Estimates, from a fitted model

# ML-estimated Debye temperature θ_D [kelvins]; ML-estimated total thermal conductivity [W/m·K]; ML-estimated formation enthalpy [eV/atom]; ML-estimated shear modulus [gigapascals]
Li2PbS3 = 230 2.08 -0.87 14.3
CaMg6Pb6 = 160 23.7 -0.24 15.0
Rb3La3W8O28 = 320 2.31 -2.60 41.2
Nb7Co3C8 = 610 14.8 -0.47 146
BaBiSeO = 180 1.02 -1.72 21.9
K2Mg0.01Sb0.99Au = 140 0.95 -0.49 8.8
GaCoAs0.75P0.25O = 360 8.1 -1.04 56
Sm3Fe5O12 = 500 4.81 -2.56 70
CrIr2Sn = 260 14.3 -0.25 87
NdBiSSeO = 220 1.24 -1.80 31.5
CaCu8P4 = 320 13.7 -0.32 43.5
YN2Cl2 = 250 3.05 -1.46 14.6
In2B = 230 37.6 0.10 28.1
HfTiSb (F-43m, no. 216) = 250 15.2 -0.65 53
BaSb2Rh2 = 210 13.5 -0.77 31.6
SrAl0.84Ga0.16Ge = 270 10.6 -0.55 34.8
LaMgCu4 = 270 22.4 -0.18 30.9
HoCr2Ge2 = 320 6.2 -0.47 47.8
LaIrAl4In2 = 300 25.2 -0.57 46.7
Ta5SnC2 = 320 20.7 -0.53 98
TmIn3S6 = 270 1.22 -1.13 27.9
Al5CoPdFeMnNi = 450 15.7 -0.51 76
LaCu2Bi2Se2O4 = 230 1.21 -1.51 35.4
MnBi2Pd2 = 140 10.6 -0.31 19.2
Ga7Mo3 = 400 4.36 -0.18 86
W0.66Eu0.34 = 220 16.4 0.16 55
CaSn2P2 = 290 2.77 -0.59 34.1
TbHf4Si = 260 7.7 -0.46 56
BaGa3 (I4/mmm, no. 139) = 260 11.6 -0.43 28.8
Sr0.94Ba0.06 = 140 18.7 -0.01 5.7
PrSi3Cl = 350 11.1 -0.87 38.2
Tb3Bi4Co3 = 210 1.54 -0.53 39.3